A fitted model's guesses for materials that may not exist (not calculations):

According to ML-r2SCAN+U, Mg9P2O12 (C2/m, monoclinic) has a G of 87 GPa.